compound, symmetry, functional, reflectance at 550 nm [%]
N2Zn2W, Cmmm, ML-DFT (r2SCAN), 38.2
Sr8Ga, I4/mmm, ML-DFT (r2SCAN), 62.0
Sc4CTe2O, P2/m, ML-DFT (r2SCAN), 32.3
La6SbN5, C2/m, ML-r2SCAN+rVV10, 27.7
Ca4AuPt, C2/c, ML-DFT (r2SCAN), 68.2
Lu3FeGe7, Amm2, ML-DFT (r2SCAN), 55.6
Y5Ga2Ni4PRh3, P-4m2, ML-DFT (r2SCAN), 53.7
YMgPd, Pnma, ML-DFT (r2SCAN), 60.8
Y2Sc6Co8Si3Bi, C2/c, ML-DFT (r2SCAN), 52.0
ZrPd2Au, R-3m, ML-DFT (r2SCAN), 45.7
Hf8Ru2Pt, C2/m, ML-DFT (r2SCAN), 51.3
La6AlFe4PtRh6, P-1, ML-DFT (r2SCAN), 53.2